Surrogate-model predictions

Task: estimate the estimated r²SCAN result for the W–vacancy pair moving on the Ir sublattice in Ir (space group Fm-3m) (fcc).
Answer: migration barrier 2.56 eV

Task: estimate the ML-r²SCAN result for the Y–vacancy pair moving on the Zn sublattice in TeZn (space group F-43m) (zinc-blende, 1- charge state).
Answer: migration barrier 1.45 eV

Task: estimate the ML-estimated r²SCAN result for migration of the Ru interstitial in N2OSi2 (space group Cmc21) (orthorhombic, 1+ charge state).
Answer: migration barrier 0.64 eV

Task: estimate the ML-r²SCAN result for the Zn–vacancy pair moving on the Ti sublattice in O2Ti (space group P42/mnm) (rutile, 6- charge state).
Answer: migration barrier 1.58 eV

Q: What does ML-estimated HSE give for migration of the As interstitial in AlLaO3 (space group R-3c) (rhombohedral, 1+ charge state)?
A: The migration barrier is 1.38 eV.

Q: What does ML-r²SCAN give for migration of the As interstitial in Cu2O (space group Pn-3m) (cuprite, 1+ charge state)?
A: The migration barrier is 0.58 eV.

Q: What does surrogate r²SCAN give for migration of the Ti interstitial in CSi (space group P63mc) (4H, 1+ charge state)?
A: The migration barrier is 2.92 eV.

Task: estimate the surrogate HSE result for the Mg–vacancy pair moving on the Si sublattice in Si (space group Fd-3m) (diamond-cubic, 2- charge state).
Answer: migration barrier 2.02 eV

Task: estimate the ML-HSE result for Cd migration by the interstitial mechanism in Sc2O3 (space group Ia-3) (bixbyite, charge +2).
Answer: migration barrier 1.34 eV

Task: estimate the ML-estimated r²SCAN result for the Te–vacancy pair moving on the O sublattice in O2Si (space group P3221) (α-quartz, neutral charge state).
Answer: migration barrier 4.93 eV

Q: What does ML-predicted HSE give for Si migration by the interstitial mechanism in GaSb (space group F-43m) (zinc-blende, charge 0)?
A: The migration barrier is 0.7 eV.

Task: estimate the ML-HSE result for Hf migration by the interstitial mechanism in ZnSe (space group F-43m) (zinc-blende, charge +2).
Answer: migration barrier 1.45 eV

Q: What does estimated r²SCAN give for migration of the Se interstitial in HfO2 (space group P21/c) (monoclinic, 6+ charge state)?
A: The migration barrier is 2.75 eV.

Task: estimate the surrogate r²SCAN result for migration of the Cr interstitial in CdTe (space group F-43m) (zinc-blende, neutral charge state).
Answer: migration barrier 0.49 eV

Task: estimate the estimated HSE result for P migration by the vacancy mechanism in Ga2O3 (space group C2/m) (β-phase, on O's site, paired with a vacancy of O, charge +1).
Answer: migration barrier 2.49 eV

Q: What does ML-estimated r²SCAN give for migration of the Ca interstitial in S2W (space group P63/mmc) (bulk 2H, 2+ charge state)?
A: The migration barrier is 1.47 eV.